| crystal | symmetry | system | method | E_ads(H) from HSE06 [eV] |
|---|---|---|---|---|
| SmAuBi2 | P4/nmm | (112) surface | an ML model of the study of adsorption in HSE06 (starting from r²SCAN's structures) | 0.10 |